Machine-learning estimates:

Task: estimate the ML-DFT-LDA result for N2 O7 Sc6 Ti6 (Amm2, orthorhombic).
Answer: formation enthalpy -2.6 eV per atom

Task: estimate the ML-r2SCAN meta-GGA result for Ag1 Sr3 Zn1 (P6/mmm, hexagonal).
Answer: ωp 3.1 eV

Task: estimate the ML-r²SCAN+rVV10 result for Sr9Ge4Te3Rh4 (C2/m).
Answer: K0 45 GPa

Q: What does ML-r²SCAN with HSE06 band edges give for HfW2 on InAlP2(001) (remark: this method failed a lab check)?
A: The electron barrier height is 1.0 eV.

Q: What does ML-r2SCAN meta-GGA give for neutral v_C in C3 Mo2 Sr1 (P-3m1, trigonal) (C-rich conditions)?
A: The formation energy is -0.2 eV.

Q: What does ML-r2SCAN meta-GGA give for Ba1 F8 Tl2 (I422, tetragonal)?
A: The average electron effective mass is 0.6 mₑ.

Q: What does ML-r²SCAN+rVV10 with HSE06 band edges give for the rhombohedral Al2O3(11-23)/orthorhombic GeAsSe(001) heterointerface?
A: The valence-band edge of Al2O3 above that of GeAsSe is -0.9 eV.

Q: What does ML-r2SCAN meta-GGA give for the (100) surface of Cu2GeTeSe2 (Cc)?
A: The E_surf is 0.3 J m⁻².

Task: estimate the ML-r2SCAN meta-GGA result for Al1 Au2 Hf4 Pd3 Sb1 Zn6 (Pmmm, orthorhombic).
Answer: G 48 GPa

Task: estimate the ML-HSE06 hybrid DFT result for Al2 Fe1 Mn5 Mo1 O18 (P4_2/mnm, tetragonal).
Answer: G 136 GPa

Q: What does ML-HSE06 + SOC give for the Ga0.125In0.875As/Al0.625Ga0.375As0.625Sb0.375 interface, (001) orientation, at the in-plane lattice constant of GaAs (remark: this method failed a lab check)?
A: The valence-band edge of In0.875Ga0.125As above that of Al0.625Ga0.375As0.625Sb0.375 is 0.0 eV.

Q: What does ML-r²SCAN with HSE06 band edges give for interstitial Si in AcSiBO5 (P3121) (in the growth that favours it most) (remark: further charges may be stable)?
A: The E_form (EF at midgap) is 4.5 eV.

Q: What does ML-r²SCAN and r²SCAN+rVV10 give for Al1 O1 P1 Se3 (P1, triclinic)?
A: The low-frequency dielectric constant is 7.

Task: estimate the ML-r²SCAN+rVV10 result for bilayer Zr2SiAsTe2 (remark: this method failed a lab check).
Answer: work of separation W_sep 0.41 J m⁻²

Q: What does ML-r²SCAN+rVV10 with HSE06 band edges give for monolayer ZrS2 in contact with Mo(110) (remark: this method failed a lab check)?
A: The electron barrier height is 0.6 eV.

Q: What does ML-PBEsol + SOC give for Mg1 Sb2 Sc6 (P-62m, hexagonal)?
A: The ρ(300 K) is 88 micro-ohm cm.

Task: estimate the ML-r2SCAN meta-GGA result for ZrCo4Ge2 (P21/c).
Answer: ωp 2.0 eV

Q: What does ML-r²SCAN+rVV10 with HSE06 band edges give for Mg_In in ordered AgInTe0.5Se1.5 (C2, monoclinic) (remark: further charges may be stable)?
A: The (0/−) acceptor level above the valence band is 0.0 eV.

Task: estimate the ML-r2SCAN meta-GGA result for a crystalline W3ZrC4/amorphous Al2O3 stack, with 2 O/nm² at the interface (remark: a learned potential made the glass).
Answer: work of separation W_sep without relaxation 2.5 J m⁻²

Q: What does an ML model of the study of adsorption in HSE06+D4 (starting from r²SCAN's structures) give for a (010)-oriented Cu7 Dy7 Pb7 Ti4 V1 surface (Cmcm, orthorhombic)?
A: The OH adsorption energy (HSE06+D4) is -2.2 eV.

Task: estimate the ML-HSE06 + SOC result for InAs/In0.8125Al0.1875As0.4375P0.5625 on InP(001) (remark: this method failed a lab check).
Answer: conduction-band edge of In0.8125Al0.1875As0.4375P0.5625 above that of InAs 0.5 eV

Task: estimate the ML-RPBE result for a (11-20)-oriented ordered ZnTe0.75S0.25 surface (R3m, rhombohedral).
Answer: H adsorption energy (RPBE) 1.3 eV

Q: What does ML-r²SCAN+rVV10 give for Ca1 Cd1 Sb1 (P4/nmm, tetragonal)?
A: The K0 is 44 GPa.

Q: What does ML-r2SCAN meta-GGA give for Ir1 Ta3 (Pm-3n, cubic)?
A: The ρ(300 K) is 23 micro-ohm cm.

Task: estimate the ML-r2SCAN meta-GGA result for Ni1 Tl3 (Cmmm, orthorhombic).
Answer: ωp 4.9 eV

Task: estimate the ML-r2SCAN meta-GGA result for Sn3TeO6 (R3).
Answer: K0 28 GPa

Q: What does ML-r2SCAN meta-GGA give for glassy Si22.1B9.6Al3.9O64.4 (remark: a learned potential made the glass)?
A: The static dielectric constant is 3.9.

Task: estimate the ML model of a dielectric-dependent hybrid + SOC result for the LaIn0.5Sc0.5O3/Na0.5K0.5NbO3 interface, (001) orientation, at the in-plane lattice constant of KTaO3 (remark: this method failed a lab check).
Answer: valence-band edge of LaSc0.5In0.5O3 above that of K0.5Na0.5NbO3 -0.1 eV

Q: What does an ML model of the study of adsorption in HSE06+D4 (starting from r²SCAN's structures) give for a (10-12)-oriented In surface (P6_3/mmc, hexagonal)?
A: The HSE06+D4 adsorption energy of hydrogen is 0.4 eV.

Q: What does ML-r2SCAN meta-GGA give for YScPd2Ge2 (P-3m1)?
A: The formation enthalpy is -1.0 eV per atom.

Q: What does ML-r2SCAN meta-GGA give for CaRhAlSi2 (I-4m2)?
A: The ωp is 4.0 eV.

Task: estimate the ML-r2SCAN meta-GGA result for C1 Hf4 N3 (R-3m, rhombohedral).
Answer: formation enthalpy -1.7 eV per atom